Approximate values from a learned model (not first-principles results)

monoclinic CoAs$_{2}$ (P2$_{1}$/c, no. 14)
functional: ML-r²SCAN+SOC
E$_{g}$ (r2SCAN+SOC): 0.18 eV

monoclinic Ba$_{2}$AgP$_{2}$ (C2/m, no. 12)
functional: ML-r²SCAN+SOC
E$_{g}$ (r2SCAN+SOC): 0.12 eV

monoclinic ordered Ba$_{0.5}$Ca$_{0.5}$I$_{2}$ (C2/m, no. 12)
functional: ML-r²SCAN+SOC
E$_{g}$ (r2SCAN+SOC): 3.48 eV

orthorhombic NdSI (Pca2$_{1}$, no. 29)
functional: ML-r²SCAN+SOC
remark: 4f levels left out
E$_{g}$ (r2SCAN+SOC): 2.53 eV

K2VTeS2 (P-1)
functional: ML-r²SCAN+SOC
E$_{g}$ (r2SCAN+SOC): 0.85 eV

cubic BaPd$_{3}$Hf$_{4}$O$_{12}$ (Im$\bar{3}$, no. 204)
functional: ML-r²SCAN+SOC
E$_{g}$ (r2SCAN+SOC): 1.33 eV

triclinic Tl$_{4}$U$_{3}$Mo$_{3}$O$_{20}$ (P1, no. 1)
functional: ML-r²SCAN+SOC
E$_{g}$ (r2SCAN+SOC): 1.78 eV

monoclinic SrSnSiS$_{4}$ (P2$_{1}$/m, no. 11)
functional: ML-r²SCAN+SOC
E$_{g}$ (r2SCAN+SOC): 2.29 eV

orthorhombic LaZn$_{3}$As$_{3}$ (Cmc2$_{1}$, no. 36)
functional: ML-r²SCAN+SOC
E$_{g}$ (r2SCAN+SOC): 0.39 eV

monoclinic Na$_{5}$InF$_{6}$ (C2/m, no. 12)
functional: ML-r²SCAN+SOC
E$_{g}$ (r2SCAN+SOC): 3.79 eV

triclinic C$_{16}$H$_{16}$Se$_{5}$S (P$\bar{1}$, no. 2)
functional: ML-r²SCAN+SOC
E$_{g}$ (r2SCAN+SOC): 1.69 eV

Na2AuBi (Cmcm)
functional: ML-r²SCAN+SOC
E$_{g}$ (r2SCAN+SOC): 0.32 eV